README: all listed values are machine-learned estimates of what the stated method would give and should not be cited as calculations or measurements. Some random noise has been added.

The estimated r2SCAN+rVV10 interfacial work of separation for the Al3Sc(111)-on-WSi-terminated W5Si3-structured W5Si3(110) interface carrying Mg at a coverage of 0.25 ML (remark: this method has passed no lab check, and failed one on pairs that react) is about 2.2 J m-2.
Using estimated r²SCAN, we find that the work of separation after relaxation for TiO2(110) (rutile type) covered first with Ti impurities at 3.9e14 cm⁻² and then with Cu(111) (remark: not checked against measurements) is 1.3 J m-2.
We report the estimated r2SCAN+rVV10 interfacial work of separation for Au(111) deposited over 7.3 atoms of O per square nanometre on rock salt-structured TiN(110) (remark: this method has passed no lab check, and failed one on pairs that react) as 0.5 J m-2.
Turning to the Pd(001)/cubic perovskite-structured SrMoO3(110) interface with an amount of F equivalent to 1/4 ML (remark: not checked against measurements), the estimated r²SCAN interfacial work of separation amounts to 0.6 J m-2.
For Bi(0001) on V-terminated aluminium diboride-structured VB2(0001) with 10.5 B atoms per square nanometre trapped beneath the film (remark: this method has passed no lab check, and failed one on pairs that react), we find the estimated r2SCAN+rVV10 work of separation after relaxation to be 0.9 J m-2.
This section concerns NiAl(110) in contact with Co2Si-structured Ni2Si(210) across an interface containing 9.7e14 H atoms per square centimetre (remark: not checked against measurements), whose work of separation in estimated r²SCAN is about 1.6 J m-2.
Evaluating the work of separation (relaxed separated slabs minus the joined interface, per unit area, with the impurity on its preferred side) for a layer of In(101) on a substrate of sinoite-structured Si2N2O(010) with 4.7 atoms/nm² of Al sandwiched between them (remark: not checked against measurements) with estimated r²SCAN gives 0.9 J m-2.
The estimated r²SCAN value of the relaxed interfacial work of separation for the Li(110)/Nb-terminated aluminium diboride-structured NbB2(0001) junction incorporating Al at an areal density of 10.8 nm^-2 (remark: not checked against measurements) is about 1.8 J m-2.
For a system consisting of Co(0001) on Ga2O3(100) (β-gallia type) with C impurities at 1.3e15 cm⁻² where the two meet (remark: not checked against measurements), the estimated r²SCAN relaxed interfacial work of separation is 0.22 J m-2.
Estimated r2SCAN+rVV10 | a layer of NiAl(110) on a substrate of molybdenum disilicide-structured WSi2(001) with an amount of F equivalent to 1/4 ML sandwiched between them (remark: this method has passed no lab check, and failed one on pairs that react) | relaxed work of separation (cost per unit area of detaching the film, with the impurity on the more favourable face) | 1.7 J m-2
The relaxed interfacial work of separation obtained with estimated r²SCAN for Pd(001) on rhombohedral oxyfluoride-structured YOF(0001) with F at 0.80 monolayer coverage where the two meet (remark: not checked against measurements) is about 0.5 J m-2.
If estimated r2SCAN+rVV10 is used for Nb(110) on matlockite-structured LaOCl(001) with 8.9 B atoms per square nanometre trapped beneath the film (remark: this method failed a lab check: a work of adhesion's change between two substrates), the resulting relaxed adhesion energy (work per area to split the interface, minimized over which surface keeps the impurity) is 0.6 J m-2.
The estimated r2SCAN+rVV10 data give the work of adhesion (energy per area to part the interface into relaxed surfaces, leaving the impurity where the energy is lower) for Au(111) on orthorhombic perovskite-structured LaGaO3(010) with N at 0.24 monolayer coverage trapped beneath the film (remark: this method failed a lab check: a work of adhesion's change between two substrates) as about 1.67 J m-2.
Applied to Ir(111) deposited over Cr at 0.85 monolayer coverage on GeO2(0001) (quartz type) (remark: this method failed a lab check: a work of adhesion's change between two substrates), estimated r2SCAN+rVV10 gives the work of separation (relaxed separated slabs minus the joined interface, per unit area, with the impurity on its preferred side) as about 1.8 J m-2.
Estimated r²SCAN predicts the work of separation (relaxed separated slabs minus the joined interface, per unit area, with the impurity on its preferred side) for a layer of Mo(110) on a substrate of X1 oxyorthosilicate-structured La2SiO5(100) with a sheet density of 8.6e14 Ti atoms per cm² sandwiched between them (remark: not checked against measurements) to be 1.2 J m-2.
As for FeSi-structured CoSi(110) covered first with 4.9 atoms of H per square nanometre and then with Cd(0001) (remark: this method has passed no lab check, and failed one on pairs that react), the relaxed interfacial work of separation with estimated r2SCAN+rVV10 comes out at 1.08 J m-2.
The short answer is that the estimated r²SCAN work of separation (relaxed, with the impurity staying on whichever surface gives the lower energy) for the Cu(111)-on-zircon-structured HfSiO4(101) interface carrying a sheet density of 1.1e15 Cl atoms per cm² (remark: not checked against measurements) is 0.3 J m-2.
The entry for HfO2(101) (tetragonal zirconia type) covered first with 6.7 N atoms per square nanometre and then with Al(111) (remark: not checked against measurements) records the estimated r²SCAN interfacial work of separation (both surfaces relaxed, impurity retained by the one that binds it more strongly) as about 1.6 J m-2.
